Estimated by a model fitted to DFT

Crystal & Theory & Remark & Work of separation [J/m²] \\
\hline
P4/mmm CuAu(001) grown on P6₃mc gallium nitride (0001)A & ML-estimated r²SCAN+rVV10 & this method failed a lab check: work of separation & 2.78 \\
P6/mmm zirconium diboride (0001) grown on Pn-3m SiC₂N₄(111) & ML-estimated r²SCAN+rVV10 & this method failed a lab check: work of separation & 2.48 \\
Fm-3m lanthanum bismuthide (100) grown on Pm-3m Ba₃SnO(100) & ML-estimated r²SCAN+rVV10 & - & 0.93 \\
F-43m BeS(111)A on P-3m1 TiS2(0001) & ML-estimated r²SCAN+rVV10 & - & 0.51 \\
P6/mmm vanadium diboride (10-12) grown on P-62m Pt₂Ge(10-11) & ML-estimated r²SCAN+rVV10 & - & 3.86 \\
Fm-3m platinum(111) grown on R-3m Ca₂PI(0001) & ML-estimated r²SCAN+rVV10 & this method failed a lab check: work of separation & 0.68 \\
I4/m Hf₅Te₄(100) grown on Pm-3m Cu₃Au(100) & ML-estimated r²SCAN+rVV10 & - & 1.58 \\
Pnma thorium diselenide (001) grown on R-3m sodium lutetium sulfide (0001) & ML-estimated r²SCAN+rVV10 & - & 0.27 \\
Pm-3m VRh₃(100) grown on R-3m Bi₂Te₂Se(0001) & ML-estimated r²SCAN+rVV10 & this method failed a lab check: work of separation & 1.83 \\
P4/mcc niobium tetratelluride (110) grown on P4/mmm NbIr(100) & ML-estimated r²SCAN+rVV10 & - & 2.46 \\
Fm-3m zirconium carbide (100) grown on Pm-3m Ti₃InN(110) & ML-estimated r²SCAN+rVV10 & - & 3.32 \\
R-3m MoB2(10-14) on Pmmn RuB2(100) & ML-estimated r²SCAN+rVV10 & - & 3.76 \\